Task: estimate the ML-r²SCAN result for ReO3 on 3C-SiC(110).
Answer: interface energy -2.7 J/m²

Q: What does ML-r2SCAN+rVV10 give for non-crystalline TaOxNy (O:N = 65:35) (remark: a learned potential made the glass)?
A: The Young's modulus is 131 GPa.

Task: estimate the ML-r²SCAN result for W with Cr in solid solution (400 K).
Answer: free energy of segregation to grain boundaries -0.7 eV

Task: estimate the ML-PBEsol result for Y2ScO3 (Immm).
Answer: energy of formation -3.0 eV/atom

Task: estimate the ML-PBE0 result for cubic Ta2Ba2O7 (Fd-3m, No. 227).
Answer: predicted band gap 4.0 eV

Q: What does ML-HSE06 give for a (010) slab of monoclinic Bi2Cr3O12 (C2/c, No. 15) (from the bulk band edges)?
A: The ionization energy is 8.5 eV.

Q: What does ML-HSE06 give for La on Ca's site in KCaF3 (Pnma) (remark: further charges may be stable)?
A: The transition level above valence band (+1/0) is 8.4 eV.

Q: What does ML-r2SCAN with hybrid band edges, after melting in r2SCAN give for the a-CaO/InGaAs2 interface (remark: this method failed a lab check)?
A: The electron barrier is 2.1 eV.

Task: estimate the ML-r²SCAN result for triclinic CdTmBO3F2 (P1, No. 1).
Answer: mean electron mass 0.5 m_e

Task: estimate the ML-r2SCAN with hybrid band edges result for the a-Ta0.7Si0.3O2.35/SiGe interface (remark: a learned potential made the glass; this method failed a lab check).
Answer: electron barrier 1.1 eV

Task: estimate the ML-r2SCAN+rVV10 with HSE06 band edges result for a hexagonal C(0001)/aragonite-type LaBO3(011) stack (remark: this method failed a lab check).
Answer: electron barrier 5.3 eV

Task: estimate the ML-r²SCAN result for a (001) slab of tetragonal Re2W2Ca4Sr7O24 (I4_1/a, No. 88).
Answer: ionization energy 4.5 eV

Q: What does ML-r2SCAN+rVV10 give for marcasite-type CuSe2(010) on an orthorhombic ScAlN2(010) [wurtzite (10-10)] substrate (remark: this method failed a lab check)?
A: The work of separation is 1.4 J/m².

Q: What does ML-r²SCAN give for V_S[0] in tetragonal GdTlS2 (P-42_1m, No. 113) (in the sulfur-rich limit)?
A: The defect formation energy is 3.9 eV.

Q: What does ML-r2SCAN+rVV10 with HSE06 band edges give for Ni(001) on Mg-ended KMgF3(001) (cubic perovskite structure)?
A: The electron barrier is 4.5 eV.

Task: estimate the ML-r2SCAN+U result for a (110) slab of monoclinic KFeSe2O8 (C2/m, No. 12) (from the bulk band edges).
Answer: ionization energy 8.8 eV